README: all listed values are machine-learned estimates of what the stated method would give and should not be cited as calculations or measurements. Some random noise has been added.

The predicted dopant segregation energy for Mn at an interstitial site at the junction of NbB2 and Si(110) (remark: an idealized interface), using estimated r2SCAN, is -1.9 eV.
The estimated r2SCAN+rVV10 data give the impurity-modified work of separation for In(101) on paratellurite-type TeO2(101) with 8.1e14 S atoms per square centimetre between them (remark: this method failed a lab check: a work of adhesion's change between two substrates) as 0.5 J/m2.
The solute segregation energy (energy with the dopant at its preferred interface site less that with it in the semiconductor) obtained with estimated r2SCAN for an interface between YGa6 and Si(001) containing one Ge atom in place of a host Si atom (remark: an idealized interface) is about -0.6 eV.
[estimated r2SCAN] The work of separation for the interface between Nb(110) and Zr-ended CaZrO3(010) (orthorhombic perovskite structure) containing an amount of F equivalent to 0.81 ML (remark: not checked against measurements) is 0.8 J/m².
Note that the estimated HSE06 binding energy (drop in energy from two distant neutral defects to one neutral pair) for the Al_Cu substitutional defect immediately neighbouring Te at a site normally held by O in Cu2O is 0.0 eV.
For a system consisting of a single Mo interstitial placed at the ScCo-on-Si(110) interface (remark: an idealized interface), the estimated r2SCAN best-site segregation energy (interface minus semiconductor interior) is -2.4 eV.
